Estimates for ideal, clean interfaces

When a film of Pm-3m LiTl (110) on I-43d Th3P4 (110) is calculated with ML-estimated r²SCAN+rVV10 (remark: this method failed a lab check: work of separation), the work of separation W_sep is 1.17 J/m2.
We ran ML-estimated r²SCAN+rVV10 on a film of Pm-3m RuAl (110) on Fm-3m LiBr (100) (remark: this method failed a lab check: work of separation) and found that its work of separation W_sep is 0.51 J/m2.